Ni–Si–P metallic glass (67 at.% Ni, 24 at.% Si and 9 at.% P) by ML-r2SCAN meta-GGA (remark: a learned potential made the glass) → formation energy -0.40 eV per atom